Surrogate-model predictions

| formula | method | remark | result |
|---|---|---|---|
| P6/mmm NbAu2(11-20) on Immm V3B4(110) | surrogate r2SCAN+rVV10 | - | work per unit area to separate the interface into two free surfaces 3.92 J m⁻² |
| Mo₃Te₄(112̄0) on HfRu(100) | surrogate r2SCAN+rVV10 | - | work per unit area to separate the interface into two free surfaces 2.3 J m⁻² |
| Si₃Ge(110) [diamond structure (100)] on RuS₂(100) | surrogate r2SCAN+rVV10 | - | work per unit area to separate the interface into two free surfaces 2.15 J m⁻² |
| Bi₂GeO₅(100) on TiO₂(101) (I4₁/amd) | surrogate r2SCAN+rVV10 | - | work per unit area to separate the interface into two free surfaces 1.31 J m⁻² |
| Ir(100) on Mo₅Si₃(100) | surrogate r2SCAN+rVV10 | - | work per unit area to separate the interface into two free surfaces 5.68 J m⁻² |
| SiTe₂(0001) on Sc₂C(011̄1) | surrogate r2SCAN+rVV10 | - | work per unit area to separate the interface into two free surfaces 1.8 J m⁻² |
| RbCl(110) on Li₂AgSb(110) | surrogate r2SCAN+rVV10 | - | work per unit area to separate the interface into two free surfaces 0.58 J m⁻² |
| LaTe(100) on Mg₂Sn(110) | surrogate r2SCAN+rVV10 | this method failed a lab check: work of separation | work per unit area to separate the interface into two free surfaces 1.03 J m⁻² |
| SiC(110) (F4̄3m) on LiB₃O₅(100) | surrogate r2SCAN+rVV10 | - | work per unit area to separate the interface into two free surfaces 1.57 J m⁻² |
| tetragonal GeO₂(101) on Mg₂Si(111) | surrogate r2SCAN+rVV10 | - | work per unit area to separate the interface into two free surfaces 1.74 J m⁻² |
| Pnma CoB(001) on Fm-3m ThO2(111) | surrogate r2SCAN+rVV10 | this method failed a lab check: work of separation | work per unit area to separate the interface into two free surfaces 1.26 J m⁻² |
| RuAl(110)/Mo-terminated Mo₃Si(110) | surrogate r2SCAN+rVV10 | this method has passed no lab check, and failed one on pairs that react | reversible work per unit area to separate the interface into two free surfaces 4.39 J m⁻² |
| Ba₂NF(0001) on TlInS₂(0001) | surrogate r2SCAN+rVV10 | - | work per unit area to separate the interface into two free surfaces 0.39 J m⁻² |
| B₁₃C₂(011̄2) on InVO₄(011) | surrogate r2SCAN+rVV10 | this method failed a lab check: work of separation | work per unit area to separate the interface into two free surfaces 2.74 J m⁻² |
| R-3m Pt3Te4(0001) on P6322 Ni3N(0001) | surrogate r2SCAN+rVV10 | - | work per unit area to separate the interface into two free surfaces 2.12 J m⁻² |
| LiCoO₂(0001) on Zn₂PN₃(100) | surrogate r2SCAN+rVV10 | - | work per unit area to separate the interface into two free surfaces 1.31 J m⁻² |
| Pt(111) on SnSe(111) (Cmcm) | surrogate r2SCAN+rVV10 | this method failed a lab check: work of separation | work per unit area to separate the interface into two free surfaces 1.87 J m⁻² |
| Al₃Sc(111)/SrVO₃(110) | surrogate r2SCAN+rVV10 | this method has passed no lab check, and failed one on pairs that react | reversible work per unit area to separate the interface into two free surfaces 1.64 J m⁻² |
| Pnma SrRuO3(010) on P-3m1 CaMg2Bi2(0001) | surrogate r2SCAN+rVV10 | this method failed a lab check: work of separation | work per unit area to separate the interface into two free surfaces 2.54 J m⁻² |
| FeNi₃(110) on Nb₃Si₂(110) | surrogate r2SCAN+rVV10 | - | work per unit area to separate the interface into two free surfaces 5.15 J m⁻² |
| CsPbCl₃(100) on FeP₂(101) | surrogate r2SCAN+rVV10 | - | work per unit area to separate the interface into two free surfaces 0.64 J m⁻² |
| ErMg(111) on Si(100) | surrogate r2SCAN+rVV10 | this method failed a lab check: work of separation | work per unit area to separate the interface into two free surfaces 3.19 J m⁻² |
| SrGd₂O₄(001) on NdPdBi(110) | surrogate r2SCAN+rVV10 | - | work per unit area to separate the interface into two free surfaces 1.17 J m⁻² |
| MoP₂(021) on YOF(0001) | surrogate r2SCAN+rVV10 | this method failed a lab check: work of separation | work per unit area to separate the interface into two free surfaces 0.37 J m⁻² |
| Li₂O(111) on GdScO₃(110) | surrogate r2SCAN+rVV10 | - | work per unit area to separate the interface into two free surfaces 1.09 J m⁻² |
| Pm-3m HoMg(110) on Pnma PtSi(101) | surrogate r2SCAN+rVV10 | - | work per unit area to separate the interface into two free surfaces 3.36 J m⁻² |
| Im-3m W(111) on Pm-3m TmIn3(111) | surrogate r2SCAN+rVV10 | - | work per unit area to separate the interface into two free surfaces 3.01 J m⁻² |
| PtSb(101̄1) on Mo₂GaC(101̄0) | surrogate r2SCAN+rVV10 | - | work per unit area to separate the interface into two free surfaces 1.82 J m⁻² |
| Fe(111) on Ti₂N(111) | surrogate r2SCAN+rVV10 | - | work per unit area to separate the interface into two free surfaces 4.18 J m⁻² |
| Cmcm CaAg(001) on Fm-3m Au(111) | surrogate r2SCAN+rVV10 | - | work per unit area to separate the interface into two free surfaces 2.38 J m⁻² |
| Nb(110) on Ti₃InN(100) | surrogate r2SCAN+rVV10 | - | work per unit area to separate the interface into two free surfaces 3.81 J m⁻² |
| Ag(110) on SrNbO₃(100) | surrogate r2SCAN+rVV10 | - | work per unit area to separate the interface into two free surfaces 1.57 J m⁻² |